1L-GaTe/Ru(10-10) / ML-r2SCAN+rVV10 with HSE06 band edges (remark: this method failed a lab check) / electron barrier 0.83 eV